Within ML-r²SCAN with HSE06 band edges, a substitutional vanadium impurity at the Cu site in Cu2CdGeS4 (Pmn21, No. 31) (Δμ at the growth limit of lowest defect ΔH_f) (remark: further charges may be stable) is found to have a ΔH_f (E_F = E_VBM + E_g/2) of 1.98 eV.

Within ML-r²SCAN, MgZr6N (P-1) is found to have a Drude plasma energy ħΩ_p of 2.16 eV.

Within ML-r²SCAN, Zr3PdB (Pm-3m, No. 221) is found to have a shear modulus of 57 GPa.

LiIn2Ge5Se9 (R3m, No. 160) was studied in ML-r²SCAN+D4, where its bulk modulus B equals 38.0 GPa.

LaCuAl4Ge2 (R-3m, No. 166) was studied in ML-r²SCAN, where its predicted bandgap equals 0.00 eV.

Within ML-r²SCAN+rVV10, cubic ZrB12 (100)/hexagonal LiO (10-12) (remark: this method failed a lab check) is found to have a work of separation of 5.35 J/m².

Within ML-r²SCAN, CaIr3Ge2 (P6/mmm) is found to have a bulk modulus B of 183 GPa.

The S self-interstitial in C2H6N2S (P-1, No. 2) was studied in ML-HSE (remark: further charges may be stable), where its (+1/0) thermodynamic transition level above the valence band edge equals 0.65 eV.

Within ML-HSE, a neutral O vacancy in InNO4 (Cmcm) (O-rich) is found to have an E_form of 1.71 eV.

Within ML-r²SCAN, an isolated Ti solute atom in Ru (P63/mmc, No. 194) is found to have a heat of solution with respect to the pure elemental solute of -1.09 eV.

The (100) surface of Sr2BN2F (Pnma) (from the bulk band edges) was studied in ML-HSE, where its ionization energy equals 3.63 eV.

the Pd (110)–arsenene monolayer interface was studied in ML-r²SCAN+rVV10 with HSE06 band edges (remark: this method failed a lab check), where its n-SBH equals 0.98 eV.

Within ML-HSE06+SOC, the interface of In0.4375Ga0.5625As0.5P0.5 with InAlP (12.5% In), strained to GaAs (110) (remark: this method failed a lab check) is found to have a valence-band offset (first layer minus the second layer) of 0.74 eV.

Within ML-RPBE, a (101)-oriented surface of Si7Sc12 (Imma, No. 74) is found to have a DFT (RPBE) adsorption energy for H* of -1.12 eV.

GdMo5O8 (P21/c, No. 14) was studied in ML-HSE, where its predicted bandgap equals 0.81 eV.

Within ML-r²SCAN, ZrCuSb2 (Pmmn, No. 59) is found to have a shear modulus of 46.4 GPa.

Sr2ZrGeS5 (Cmc21) was studied in ML-r²SCAN, where its average electron effective mass equals 0.58 m₀.

Within ML-r²SCAN+rVV10, amorphous In67Si33 oxide (remark: a learned potential made the glass) is found to have a density of 5.41 g/cm3.

Nb4YN4 (I4/m, No. 87) was studied in ML-HSE, where its predicted bandgap equals 0.00 eV.

La2MgZn (P21/m) was studied in ML-r²SCAN+rVV10, where its bulk modulus B equals 37.8 GPa.

Within ML-r²SCAN, a-HfO2 with a NbTi overlayer, with 4.5 interfacial O atoms per nm² (remark: a learned potential made the glass) is found to have an ideal work of separation with unrelaxed surfaces of 3.53 J/m².

Within ML-r²SCAN, LiCrN2 (R3m) is found to have a shear modulus of 89 GPa.

Within ML-r²SCAN, the (110) surface of BaScVO4 (P4122) is found to have an E_ad of O using r²SCAN of -1.02 eV.

Within ML-r²SCAN, LiAlMo2O8 (P-1, No. 2) is found to have a shear modulus of 36.1 GPa.